A fitted model's guesses for materials that may not exist

Calculations on KAlSb4 (Pnma) with ML-r²SCAN yield a high-frequency dielectric constant ε$_∞$ (r2SCAN) of 11.

Calculations on SrHf(BO$_3$)$_2$ (R$\bar{3}$) with ML-r²SCAN yield a high-frequency dielectric constant ε$_∞$ (r2SCAN) of 3.1.

Calculations on CdV$_2$O$_4$ (P3$_1$) with ML-PBEsol+U yield an optical permittivity ε$_{opt}$ of 7.0.

Calculations on Ga2Ti2Sn2O9 (P1) with ML-r2SCANh yield an optical permittivity ε$_{opt}$ of 4.9.

Calculations on Dy$_2$SrO$_4$ (Cmce) with ML-HSE06 yield an optical permittivity ε$_{opt}$ of 3.7.

Calculations on Rb$_2$CaV$_2$O$_7$ (P$\bar{1}$) with ML-r²SCAN yield an optical permittivity ε$_{opt}$ of 2.9.

With ML-HSE06, we obtain for GdMn$_3$Sb$_4$O$_{12}$ (R$\bar{3}$) an optical permittivity ε$_{opt}$ of 4.4.

Calculations on Ca2CdO3 (Immm) with ML-HSE06 yield an optical permittivity ε$_{opt}$ of 3.8.

Calculations on Ba$_6$GaZr(BO$_3$)$_6$ (R$\bar{3}$) with ML-HSE06 yield an optical permittivity ε$_{opt}$ of 3.3.

With ML-HSE06, we obtain for Bi(CN$_2$)F (P2$_1$/m) an optical permittivity ε$_{opt}$ of 4.8.

Calculations on NiInPuO$_6$ (P$\bar{3}$1c) with ML-HSE06 yield an optical permittivity ε$_{opt}$ of 5.5.

With ML-HSE06, we obtain for Ca2ZnO2Cl2 (C2/m) an optical permittivity ε$_{opt}$ of 3.1.

With ML-HSE06, we obtain for NaZn(NO$_3$)Cl$_2$ (P6$_3$/mmc) an optical permittivity ε$_{opt}$ of 2.4.

Calculations on C$_8$H$_4$B$_2$S$_6$ (P2$_1$/c) with ML-HSE06, on the structure from r2SCAN+rVV10 yield an electronic contribution to the relative permittivity at the HSE06 level of 3.8.

Calculations on IrSi$_3$As$_2$ (P1) with ML-r²SCAN yield an optical permittivity ε$_{opt}$ of 17.

Calculations on Ca3ZnS4 (P-43m) with ML-r²SCAN yield an optical permittivity ε$_{opt}$ of 3.8.

Calculations on CaY$_2$HfSe$_6$ (Cmcm) with ML-r2SCAN and r2SCAN+rVV10 yield an optical permittivity ε$_{opt}$ of 6.8.

With ML-HSE06, on the structure from r2SCAN, we obtain for Ho2V3InO12 (P1) an electronic contribution to the relative permittivity at the HSE06 level of 4.1.

With ML-r²SCAN, we obtain for copper(II) hexafluorotitanate (Cccm) a high-frequency dielectric constant ε$_∞$ (r2SCAN) of 2.8.

With ML-r²SCAN, we obtain for CsMnIrH$_6$ (P3m1) an optical permittivity ε$_{opt}$ of 3.7.

With ML-HSE06, we obtain for In$_2$Pd$_2$O$_7$ (C2/m) an optical permittivity ε$_{opt}$ of 5.8.

With ML-r²SCAN, we obtain for SrAc2La4Zn3O13 (Fmmm) an optical permittivity ε$_{opt}$ of 4.5.

Calculations on Sr$_6$Sb$_3$N (P$\bar{1}$) with ML-r²SCAN yield a high-frequency dielectric constant ε$_∞$ (r2SCAN) of 7.8.

With ML-HSE06, we obtain for GdAu$_3$O$_6$ (I4$_1$/a) an optical permittivity ε$_{opt}$ of 5.8.

With ML-r²SCAN, we obtain for Rb$_2$Na$_3$Ag$_5$Te$_5$ (R$\bar{3}$m) a high-frequency dielectric constant ε$_∞$ (r2SCAN) of 6.7.

Calculations on CsErBeSi$_2$Te$_6$ (Cmcm) with ML-r2SCAN and r2SCAN+rVV10 yield an optical permittivity ε$_{opt}$ of 6.4.

Calculations on Ba12Ga7BAs6N10 (Pnma) with ML-r²SCAN yield an optical permittivity ε$_{opt}$ of 7.4.

Calculations on NiWO4 (P-1) with ML-r2SCAN and HSE06 yield an optical permittivity ε$_{opt}$ of 4.6.

Calculations on Ca$_2$Cd$_2$P$_2$Se (R$\bar{3}$m) with ML-HSE06 yield an optical permittivity ε$_{opt}$ of 7.6.

Calculations on Ra$_2$(Se$_2$O$_5$)(SeO$_3$) (P$\bar{1}$) with ML-HSE06 yield an optical permittivity ε$_{opt}$ of 2.9.

With ML-HSE06, on the structure from r2SCAN+U+rVV10, we obtain for Cu$_2$HfO$_3$ (Pmmn) an optical permittivity ε$_{opt}$ of 4.9.

With ML-HSE06, we obtain for Ba$_2$Co(SeO$_3$)$_2$Br$_2$ (Pnnm) an optical permittivity ε$_{opt}$ of 3.4.